Estimated by a model fitted to DFT

crystal; theory; remark; W_sep [J m⁻²]
cubic VTc (110) on cubic NbO (100); ML-estimated r2SCAN+rVV10; -; 4.68
hexagonal ZrB2 (10-11) on cubic RhSi (111); ML-estimated r2SCAN+rVV10; -; 3.47
orthorhombic PtSi (101) on cubic ZrB12 (110); ML-estimated r2SCAN+rVV10; -; 3.12
P63/mmc WB2(10-12) on P42/mnm MnF2(101); ML-estimated r2SCAN+rVV10; this method failed a lab check: work of separation; 1.43
I41/amd CaCrO4(100) on R-3 BaSnF6(11-20); ML-estimated r2SCAN+rVV10; -; 0.4
AgMg (110)/β-silicon nitride-type Si3N4 (10−10) interface; ML-estimated r2SCAN+rVV10; this method failed its lab check; 1.7
cubic ScPd3 (110) on cubic ScRh3 (110); ML-estimated r2SCAN+rVV10; -; 4.78
P63/mmc Ta4AlC3(0001) on P63/mmc CaIn2P2(0001); ML-estimated r2SCAN+rVV10; this method failed a lab check: work of separation; 2.68
cubic Ni (100) on cubic TiN (100); ML-estimated r2SCAN+rVV10; -; 2.6
Au(111) on Si-ended CoSi(111) (FeSi structure); ML-estimated r2SCAN+rVV10; this method has passed no lab check, and failed one on pairs that react; 2.74
tetragonal ZrAl3 (001) on rhombohedral RbTmS2 (0001); ML-estimated r2SCAN+rVV10; this method failed a lab check: work of separation; 0.28
rhombohedral NdAlO3 (10-14) on cubic Ar (100); ML-estimated r2SCAN+rVV10; -; 0.16
cubic HfIr3 (111) on TiO2 (101) (P42/mnm); ML-estimated r2SCAN+rVV10; this method failed a lab check: work of separation; 2.22
R3m MoS2(0001) on F-43m InSb(100); ML-estimated r2SCAN+rVV10; -; 0.28